Surrogate-model predictions.

With ML-HSE06, we obtain for Rb2Cr3As3 [Amm2] an estimated bandgap of 0.0 eV. Calculations on LaGd4Y3O8S2F4 [Amm2] with ML-HSE06 yield an estimated bandgap of 3.8 eV. With ML-HSE06, we obtain for La6HfCoSnBr16 [P2_12_12_1] an estimated bandgap of 1.2 eV. Calculations on Li3InGa2S6 [I-4] with ML-HSE06+D3 yield an estimated bandgap of 3.9 eV. Calculations on Ta3MnIn3Sn2Se10 [C2/m] with ML-HSE06 yield an estimated bandgap of 0.0 eV. With ML-HSE06, we obtain for PdSe2 [R-3m] an estimated bandgap of 0.0 eV. With ML-HSE06, we obtain for LiLu(CO3)2 [R-3] an estimated bandgap of 6.9 eV. With ML-HSE06, we obtain for Cs3K3Mg2Zn2F14 [P2] an estimated bandgap of 7.4 eV. Calculations on SbTeSe4 [P2/m] with ML-HSE06 yield an estimated bandgap of 0.0 eV. With ML-HSE06, we obtain for BaMgVF6 [P312] an estimated bandgap of 3.5 eV. Calculations on BiInTe3 [Pnma] with ML-HSE06 with spin-orbit coupling yield an estimated bandgap of 0.6 eV. With ML-HSE06, we obtain for Cs2LiSb [Cmcm] an estimated bandgap of 1.5 eV. With ML-HSE06, we obtain for Cu2NiBr6 [R-3] an estimated bandgap of 0.8 eV. Calculations on Np2In4Br3Cl3F6 [P-1] with ML-HSE06 yield an estimated bandgap of 2.9 eV. Calculations on Sr2TaO3N [Cmcm] with ML-HSE06 yield an estimated bandgap of 1.9 eV. With ML-HSE06, we obtain for K4Y6Cu7Si2O22 [P-1] an estimated bandgap of 3.3 eV.